Machine-learning estimates, not calculations

| Crystal | Functional | Remark | Work of separation (WoS) [J/m²] |
|---|---|---|---|
| SnTe (100) (Fm3̄m) with a W (110) (Im3̄m) overlayer | estimated r2SCAN+rVV10 | this method failed a lab check: work of separation | 2.4 |
| HoHg (110) (Pm3̄m) with a LaZn (111) (Pm3̄m) overlayer | estimated r2SCAN+rVV10 | - | 1.99 |